Surrogate-model predictions

Formula; Symmetry; Case; Functional; Remark; Result
C15Mo2Nb3W15; P2_1/m, #11; -; ML-r2SCAN, quasi-harmonic to first order; -; direction-averaged linear expansion coefficient αL(300 K) computed with the r2SCAN functional 5.1 10⁻⁶/K
Al2S4Sr; Fddd, #70; Si_{S} center; ML-HSE06; further charges may be stable; transition level ε(-/0) measured from the VBM 2.79 eV
ClDyMoO4(10-1) slab; C2/m, #12; -; ML-r2SCAN; 4f levels left out; ionisation energy 8.18 eV
As3Cd2Na2P3Sr4(010) slab; Cm, #8; -; ML-r2SCAN+rVV10; -; ionisation energy 3.17 eV
Cu2NiInS4; I-42m; (102) surface; ML-BEEF-vdW, on RPBE's structures; -; ΔE_ads of S* (DFT, BEEF-vdW) 0.51 eV
PbRe2O6; R-3m; (01-18) surface; ML-r2SCAN+rVV10; -; specific surface energy 1.13 J/m²
C7H6N4S; P-1, #2; -; ML-r2SCAN; -; high-frequency dielectric constant 3.25
amorphous germanium-tellurium-sulfur (46 at.% Ge, 35 at.% Te and 19 at.% S); -; -; ML-r2SCAN+rVV10; a learned potential made the glass; ΔE_form -0.02 eV atom⁻¹
BaBiCoH6; Pm-3n, #223; -; ML-r2SCAN+U and HSE06; -; static εr 17.3
B4Ba5F2S12Zn2; C2/c, #15; -; ML-r2SCAN; without LO-TO splitting; highest-frequency Γ mode without LO–TO splitting 965 cm-1
Ta with Y in solid solution (450 K); -; -; ML-r2SCAN; -; grain boundary segregation free energy -0.97 eV
junction between Al0.125Ga0.875As0.75P0.25 and InAs0.5P0.5, coherently strained to (001)-oriented AlAs0.25Sb0.75; -; -; ML-HSE06+SOC; this method failed a lab check; valence band step from InAs0.5P0.5 to Al0.125Ga0.875As0.75P0.25 0.35 eV
Ga6IrRh5(213) slab; Pmmn, #59; -; ML-r2SCAN+rVV10; -; vacuum work function 4.91 eV
B4Ga4IrRu6Y2; Immm, #71; -; ML-r2SCAN; -; predicted band gap 0.00 eV
amorphous Fe71Si17La12 oxide; -; -; ML-r2SCAN with HSE06's shift; "a learned potential made the glass; this method failed a lab check"; predicted Eg (Tauc) 4.15 eV
amorphous Na-Zr-Si-Al-O (cation ratio Na:Zr:Si:Al = 29:25:24:22); -; -; ML-r2SCAN+rVV10; a learned potential made the glass; gravimetric density 3.31 g/cm3
Al2CoPd2SrTi3; P4/mmm, #123; -; ML-r2SCAN; -; bare plasma frequency ωpl 2.59 eV
monolayer MoSi2N4 on Co(10-10); -; -; ML-r2SCAN+rVV10; -; work of adhesion W_adh for rigid separation 0.55 J/m²
Al9Gd6NO23Si; C2, #5; -; ML-r2SCAN; -; shear modulus G 104 GPa
Mg2O4Sn; Imma, #74; -; ML-r2SCAN and PBEsol; -; high-frequency dielectric constant 3.39
amorphous Si59Ba25Na16 oxide; -; -; ML-r2SCAN+rVV10; a learned potential made the glass; gravimetric density 3.39 g/cm3
GeInS3; P-31m, #162; -; ML-r2SCAN; -; static εr 11.5
PPd(10-10) slab; P6_3/mmc, #194; -; ML-RPBE; -; Ead of O using RPBE 0.39 eV
ScHfGa2; Amm2; (011) surface; ML-r2SCAN; -; vacuum work function 4.17 eV
CdBeSe2; I-42d; Se on Cd's site, in the growth that favours it most; ML-r2SCAN with HSE06 band edges; further charges may be stable; formation energy with the Fermi level at midgap 1.49 eV
LaIr4Zn8; I4/mmm; -; ML-r2SCAN; -; bulk modulus 144 GPa
amorphous Si27.1Ti6.8O62.8N3.3; -; -; ML-r2SCAN; a learned potential made the glass; energy of formation per atom -2.83 eV atom⁻¹
GaO11Ti21(11-20) slab; R3m, #160; -; ML-r2SCAN; -; vacuum work function 3.57 eV
amorphous Ti82Hf18 oxide; -; -; ML-r2SCAN with HSE06's shift; "a learned potential made the glass; this method failed a lab check"; predicted Eg (Tauc) 4.06 eV
a-SiO2/a-HfO2 interface with Sn–Ho oxide interlayer (cation ratio 75:25); -; -; ML-r2SCAN; "a learned potential made the glass; this method failed a lab check; the HfO2 is largely crystalline"; Vth change -0.090 V
AuBr2Cl2K; C2/c, #15; neutral Vac_{Cl} center, Cl-rich growth conditions; ML-r2SCAN+rVV10; -; formation energy 1.77 eV
junction between In0.625Al0.375As0.875P0.125 and GaSb, coherently strained to (001)-oriented InP; -; -; ML-HSE06+SOC; this method failed a lab check; valence band step from GaSb to In0.625Al0.375As0.875P0.125 -1.08 eV